Please note that all values here are machine-learned estimates of the indicated method's results, not actual calculations or measurements. Some random noise has been added.

Evaluating the best-site segregation energy for an interface between Pd2Ge and Si(111) containing an extra S atom between lattice sites (remark: an idealized interface) with ML-r2SCAN gives -1.0 eV.
Here the bulk-to-interface segregation energy for interstitial Pt at the boundary between SiGe(110) and a film of ZrSi2 (remark: an idealized interface) is given by ML-r2SCAN as -2.74 eV.
At the ML-HSE06 level, the neutral-state binding energy for a pair of adjacent defects in polar orthorhombic HfO2 comprising interstitial Al and an interstitial Pd atom is about 1.0 eV.
Entry for the 1NN complex of the Ti interstitial with the Si-on-N substitution in bulk hexagonal BN: ML-HSE06 pair stabilization energy (energy saved by combining two neutral defects into a neutral complex) = 3.64 eV.
ML-HSE06 puts the pairing energy (isolated neutral defects minus neutral pair, positive if bound) for Hf substituting for Ge immediately neighbouring interstitial Sc in SiGe (F-43m) at 1.46 eV.
Note on the first-neighbour pair formed by the O monovacancy and Br at a site normally held by O in Al2O3 (C2/m): complex binding energy (sum of the two neutral formation energies minus that of the neutral pair) with ML-HSE06 is 0.3 eV.
Within ML-HSE06, the neutral-state binding energy for vanadium occupying one Mo site directly beside Li at a site normally held by Mo in bulk 2H-MoS2 comes to 0.8 eV.
Density functional theory with ML-HSE06 puts the pair stabilization energy (energy saved by combining two neutral defects into a neutral complex) for a pair of adjacent defects in Ge (Fd-3m) comprising a substitutional Bi atom and Te on the Ge sublattice at 0.8 eV.
Here the relaxed separation work for a film of Mo(110) on V-ended V3Si(001) (A15 structure) with 8.0 atoms of B per square nanometre at the interface (remark: not checked against measurements) is given by ML-r2SCAN as 4.60 J/m².
The ML-HSE06 functional places the defect-defect binding energy for a single S interstitial and the Li_i defect on neighbouring sites in HfO2 (Pca21) (remark: all defects neutral) at about 3.64 eV.
ML-HSE06 binding energy (separated minus paired, all defects neutral) for the first-neighbour pair formed by the Li-on-W substitution and a single Cu interstitial in bulk 2H-WS2: 1.7 eV.
Modelling the first-neighbour pair formed by Zn substituting for In and an interstitial Zr atom in bixbyite In2O3 with ML-HSE06, one finds that the neutral-state binding energy is 3.8 eV.
In the ML-r2SCAN description of In(101) bonded to NbB(010) (CrB structure) with 2.6 atoms of P per square nanometre in between (remark: not checked against measurements), the interfacial work of separation is 1.6 J/m2.
The predicted energy of segregation (dopant at the optimal interface site minus dopant in the semiconductor) for Be at a site normally held by Si at the interface that SiGe(001) forms with La5Si3 (relaxed from COD 1531377) (remark: an idealized interface), using ML-r2SCAN, is -1.6 eV.
Method: ML-HSE06; property: incremental binding energy (separate cluster and interstitial minus the combined complex, all neutral); structure: interstitial Fe added to the vacancy-centred BeV cluster in germanium; value: 3.4 eV.
ML-HSE06 predicts the pair binding strength (energy by which the neutral pair lies below its separate neutral constituents) for Y on the Ge sublattice adjacent to O occupying one Ge site in germanium to be 3.80 eV.
